Estimates, from a fitted model

For each compound: ML-estimated melting point [K]; ML-estimated modulus of elasticity [GPa]; ML-estimated nanoindentation hardness [GPa]; ML-estimated Debye temperature [K]
ZnBeCl2I2: 619 21 1.14 160
InC₆H₁₀Cl: 367 11 1.18 220
Sc₅Ge₂: 1929 130 5.1 400
BeSiAs₂: 1697 140 9.9 460
BClO: 379 20 2.73 240
Al₇Rh₃: 1651 220 9.3 500
BaMn₄Ag₂As₄: 1347 80 2.74 230